| Compound | Symmetry | Method | Result |
|---|---|---|---|
| CaMgSi2O6 | C2/c | ML-r2SCAN meta-GGA | ε∞ 2.85 |
| ordered Hg0.5Zn0.5Se | P4122, tetragonal | ML-HSE06 hybrid DFT | ε∞ 7.42 |
| Ba2SrWO6 | Fm-3m, cubic | ML-r2SCAN meta-GGA | ε∞ 4.08 |
| RhTiSbO6 | P42nm, tetragonal | ML-HSE06, on the structure from r2SCAN | HSE06 electronic dielectric constant 5.55 |
| ordered In2Te0.5S2.5 | C2/m, monoclinic | ML-r2SCAN and r2SCAN+rVV10 | ε∞ 8.4 |
| Ba3NbF10 | Ama2, orthorhombic | ML-HSE06 hybrid DFT | ε∞ 2.41 |
| YSiS3 | R-3 | ML-r2SCAN meta-GGA | r2SCAN-calculated ε_inf 5.40 |
| Li3Bi | Fm-3m | ML-HSE06 hybrid DFT | ε∞ 10.6 |
| CsIn3Ga2P6O23 | P3, trigonal | ML-HSE06 hybrid DFT | ε∞ 2.64 |
| C20H24N6NiO4 | P-1 | ML-r2SCAN meta-GGA | r2SCAN-calculated ε_inf 2.94 |
| ordered Mg0.5Zn0.5NiGe2O6 | P-1, triclinic | ML-HSE06 hybrid DFT | ε∞ 3.48 |
| Be4B2TeO10 | Pna21 | ML-r2SCAN meta-GGA | ε∞ 3.27 |
| KTi2Al2AgO8 | P4mm, tetragonal | ML-r2SCAN meta-GGA | ε∞ 3.61 |
| Rb3Al3OSe4S | P-1 | ML-r2SCAN meta-GGA | r2SCAN-calculated ε_inf 3.40 |
| LaYSe2F2 | R-3m, rhombohedral | ML-r2SCAN meta-GGA | r2SCAN-calculated ε_inf 5.29 |
| yttrium pyrogermanate | Fd-3m, cubic | ML-HSE06 hybrid DFT | ε∞ 3.86 |